Surrogate-model predictions

ML-predicted r2SCAN+rVV10 gives Fd-3m LaRh2(111) on R-3c Zr3O(0001) a separation work of 3.17 J m⁻².
ML-predicted r2SCAN+rVV10 predicts that R3m BaTiO3(11-20) on Fd-3m ZnAl2O4(110) has a separation work of 2.77 J m⁻².
ML-predicted r2SCAN+rVV10 gives P41212 TeO2(110) on Pnma BaCl2(001) a separation work of 0.55 J m⁻².
ML-predicted r2SCAN+rVV10 predicts that rock salt-structured VN(001) with a Mg(0001) overlayer (remark: this method has passed no lab check, and failed one on pairs that react) has an ideal work of separation (W_sep) of 1.5 J m⁻².
ML-predicted r2SCAN+rVV10 predicts that P63/mmc Hf3Al3C5(0001) on Pm-3m Ti3AlN(110) has a separation work of 3.51 J m⁻².
ML-predicted r2SCAN+rVV10 gives LaAsTe(001) (Pnma) on top of ZnSe(100) (F-43m) a separation work of 0.83 J m⁻².
ML-predicted r2SCAN+rVV10 gives M′-fergusonite-structured YTaO4(−111) with a Pd(001) overlayer (remark: this method failed a lab check: a work of adhesion's change between two substrates) an ideal work of separation (W_sep) of 1.06 J m⁻².
ML-predicted r2SCAN+rVV10 predicts that BaBr2(100) (Pnma) on top of ZrO2(001) (P42/nmc) has a separation work of 0.55 J m⁻².
ML-predicted r2SCAN+rVV10 predicts that Te2O5(100) (P21) on top of Na2S(111) (Fm-3m) has a separation work of 1.29 J m⁻².
ML-predicted r2SCAN+rVV10 predicts that CuSe2(010) (Pnnm) on top of TaS2(0001) (P63/mmc) has a separation work of 0.33 J m⁻².
ML-predicted r2SCAN+rVV10 gives PaIr3(100) (Pm-3m) on top of GaAs(110) (F-43m) (remark: this method failed a lab check: work of separation) a separation work of 3.43 J m⁻².
ML-predicted r2SCAN+rVV10 gives litharge-structured PbO(001) with a Cu(111) overlayer (remark: this method failed a lab check: a work of adhesion's change between two substrates) an ideal work of separation (W_sep) of 0.77 J m⁻².